Surrogate-model predictions for possibly hypothetical materials (not first-principles results).

With ML-r²SCAN, we obtain for FeRh2MgCa4 [P4/mmm] an estimated electronic band gap of 0.00 eV.